Machine-learning estimates, not calculations

Formula; Functional; Remark; Work of separation [J/m²]
Hf5Te4(100) grown on LuIr2(100); surrogate r²SCAN+rVV10; -; 2.09
hexagonal carbon(0001) grown on lead chloride (001); surrogate r²SCAN+rVV10; this method failed a lab check: work of separation; 0.25